compound; symmetry; system; functional; remark; result
rubidium triborate; P212121; (001)-oriented surface, from the bulk band edges; ML-r2SCAN meta-GGA; -; ionization potential 6.69 eV
InNi2; Fd-3m; (511) surface; ML-r2SCAN meta-GGA; -; work function 4.40 eV
Ta7S12; C2/m; -; ML-r2SCAN meta-GGA; -; resistivity at 300 K 212 μΩ cm
Lu2FeC4; Ibam; Fe and C on each other's sites, charge: 0; ML-r2SCAN meta-GGA; -; energy to exchange two nearby atoms 3.93 eV
CaBi2 on AlGaAs2(110); -; -; ML-r2SCAN meta-GGA; -; interface energy 0.04 J/m²
crystalline Hf3YN4 on amorphous HfO2; -; -; ML-r2SCAN meta-GGA; a learned potential made the glass; unrelaxed work of separation 2.62 J/m²
Ba2ZnO3; C2/c; Ac-on-Ba substitution, in the growth that favours it most; ML-r²SCAN with HSE06 band edges; further charges may be stable; formation energy with Fermi level in mid gap -0.27 eV
Ag2Se3; C2/m; -; ML-r²SCAN+rVV10; -; formation energy -0.01 eV per atom